{"formula": "trigonal La₂O₃(0001)/hexagonal TaB₂(0001) stack, coincidence cell 3", "xc": "ML-r2SCAN+rVV10", "remark": "this method failed a lab check", "interface separation energy [J/m²]": 2.2}
{"formula": "tetragonal MnPd(001) deposited on cubic CdSe(110)", "xc": "ML-r2SCAN+rVV10 with HSE06 band edges", "remark": "this method failed a lab check", "electron barrier height [eV]": -0.3}